Q: What does ML-DFT-r2SCAN give for amorphous Fe-B-Si (37 at.% B and 4 at.% Si, balance Fe) (remark: a learned potential made the glass)?
A: The formation energy is 0.0 eV/atom.

Task: estimate the ML-r2SCAN+rVV10 result for amorphous Hf58Zr26La16 oxide (remark: a learned potential made the glass).
Answer: formation energy -3.7 eV/atom

Q: What does ML-r2SCAN+rVV10 give for amorphous SiBAlON (24.9 at.% Si, 12.5 at.% B, 2.8 at.% Al, 34.1 at.% O and 25.7 at.% N) (remark: a learned potential made the glass)?
A: The formation energy is -2.0 eV/atom.

Task: estimate the ML-r2SCAN+rVV10 result for amorphous SiKON (34.9 at.% Si, 6.6 at.% K, 29.2 at.% O and 29.2 at.% N) (remark: a learned potential made the glass).
Answer: formation energy -1.9 eV/atom

Task: estimate the ML-r2SCAN+rVV10 result for amorphous zinc lead tin oxide (Zn0.58Pb0.27Sn0.15O1.15) (remark: a learned potential made the glass).
Answer: formation energy -1.6 eV/atom

Q: What does ML-r2SCAN+rVV10 give for amorphous SiZrAlON (21.8 at.% Si, 9.4 at.% Zr, 7.8 at.% Al, 34.8 at.% O and 26.2 at.% N) (remark: a learned potential made the glass)?
A: The formation energy is -2.3 eV/atom.

Task: estimate the ML-r2SCAN+rVV10 result for amorphous aluminum silicon phosphorus oxide (Al0.48Si0.31P0.21O1.865) (remark: a learned potential made the glass).
Answer: formation energy -2.9 eV/atom

Q: What does ML-r2SCAN+rVV10 give for amorphous Bi-Te-Al-S (20 at.% Te, 7 at.% Al and 6 at.% S, balance Bi) (remark: a learned potential made the glass)?
A: The formation energy is -0.1 eV/atom.

Q: What does ML-r2SCAN+rVV10 give for amorphous Ta59Al32La9 oxide (remark: a learned potential made the glass)?
A: The formation energy is -3.2 eV/atom.

Task: estimate the ML-r2SCAN+rVV10 result for amorphous ZrNbON (32.1 at.% Zr, 5.7 at.% Nb, 29.9 at.% O and 32.4 at.% N) (remark: a learned potential made the glass).
Answer: formation energy -2.5 eV/atom

Q: What does ML-r2SCAN+rVV10 give for amorphous SiN0.493 (1.993 g/cc) (remark: a learned potential made the glass)?
A: The formation energy is -0.3 eV/atom.

Task: estimate the ML-r2SCAN+rVV10 result for amorphous Se-P (4 at.% P, balance Se) (remark: a learned potential made the glass).
Answer: formation energy 0.1 eV/atom

Task: estimate the ML-r2SCAN+rVV10 result for amorphous Bi-Se-S (22 at.% Se and 16 at.% S, balance Bi) (remark: a learned potential made the glass).
Answer: formation energy -0.2 eV/atom

Task: estimate the ML-r2SCAN+rVV10 result for amorphous Si58B31Ca11 oxide (remark: a learned potential made the glass).
Answer: formation energy -2.9 eV/atom

Task: estimate the ML-r2SCAN+rVV10 result for amorphous hafnium tellurium bismuth tantalum oxide (Hf0.61Te0.17Bi0.16Ta0.06O1.95) (remark: a learned potential made the glass).
Answer: formation energy -2.9 eV/atom

Task: estimate the ML-r2SCAN+rVV10 result for amorphous PNbON (22.2 at.% P, 12 at.% Nb, 26.3 at.% O and 39.5 at.% N) (remark: a learned potential made the glass).
Answer: formation energy -1.5 eV/atom

Task: estimate the ML-DFT-r2SCAN result for amorphous Zr-Co (44 at.% Co, balance Zr) (remark: a learned potential made the glass).
Answer: formation energy -0.1 eV/atom

Task: estimate the ML-r2SCAN+rVV10 result for amorphous Si0.189C0.811:H (47 at.% H, 2.309 g/cc) (remark: a learned potential made the glass).
Answer: formation energy 0.1 eV/atom

Q: What does ML-r2SCAN+rVV10 give for amorphous Se-Si-Ga (18 at.% Si and 6 at.% Ga, balance Se) (remark: a learned potential made the glass)?
A: The formation energy is -0.3 eV/atom.

Task: estimate the ML-r2SCAN+rVV10 result for amorphous silicon aluminum magnesium oxide (Si0.6Al0.28Mg0.12O1.74) (remark: a learned potential made the glass).
Answer: formation energy -3.0 eV/atom

Q: What does ML-r2SCAN+rVV10 give for amorphous Se-S-In (28 at.% S and 8 at.% In, balance Se) (remark: a learned potential made the glass)?
A: The formation energy is 0.0 eV/atom.

Task: estimate the ML-r2SCAN+rVV10 result for amorphous aluminum titanium oxide (Al0.9Ti0.1O1.55) (remark: a learned potential made the glass).
Answer: formation energy -3.2 eV/atom

Q: What does ML-r2SCAN+rVV10 give for amorphous Ga51In45Zn4 oxide (remark: a learned potential made the glass)?
A: The formation energy is -1.9 eV/atom.

Q: What does ML-DFT-r2SCAN give for amorphous Fe-P-Hf (17 at.% P and 12 at.% Hf, balance Fe) (remark: a learned potential made the glass)?
A: The formation energy is -0.2 eV/atom.